Neural-network predictions for real and hypothetical materials.

ML-HSE06 hybrid DFT run on AlNbTiC [No. 186] finished: estimated bandgap = 0.0 eV
ML-GW (G₀W₀@r2SCAN) run on cesium strontium fluoride (CsSrF3) [No. 62] finished: estimated bandgap = 10.6 eV
ML-HSE06 hybrid DFT run on La5As3 [P63/mcm] finished: estimated bandgap = 0.0 eV
ML-HSE06 hybrid DFT run on RhIr3Ca2 [No. 166] finished: estimated bandgap = 0.0 eV